Predictions of a model fitted to DFT for possibly hypothetical materials

ML-r2SCAN+U run on Ni5(SeO3)4Cl2 (space group P-1) finished: effective mass of a hole (m*h) = 9.3 m₀